According to ML-r2SCAN with spin–orbit coupling, RbKAgCl3 [P2_1/m, No. 11] has a k-linear conduction-band spin-splitting coefficient of 0.0000 eV Å.

At the ML-r2SCAN with spin–orbit coupling level, CsKAgCl3 [P2_1/m, No. 11] shows a k-linear conduction-band spin-splitting coefficient of 0.0000 eV Å.

At the ML-r2SCAN with spin–orbit coupling level, BiNbO3(TeO3) [P-1] shows a k-linear conduction-band spin-splitting coefficient of 0.0000 eV Å.

According to ML-r2SCAN with spin–orbit coupling, Fr2NaAlBr6 [Fm-3m, No. 225] has a k-linear conduction-band spin-splitting coefficient of 0.0000 eV Å.

According to ML-r2SCAN with spin–orbit coupling, FrBa2Nb3O10 [P4/mmm] has a k-linear conduction-band spin-splitting coefficient of 0.0000 eV Å.

At the ML-r2SCAN with spin–orbit coupling level, Rb2ThTe5S3 [C2/m, No. 12] shows a k-linear conduction-band spin-splitting coefficient of 0.0000 eV Å.

At the ML-r2SCAN with spin–orbit coupling level, InAgBi2Te2S6 [C2/c] shows a k-linear conduction-band spin-splitting coefficient of 0.0000 eV Å.

At the ML-r2SCAN with spin–orbit coupling level, Sr7AgBi2Sb3 [P-4, No. 81] shows a k-linear conduction-band spin-splitting coefficient of 0.2517 eV Å.